Subject: RbMg₂ [C2/m] ML-estimated specific electrical resistance
Hi, the value is 62 μΩ cm.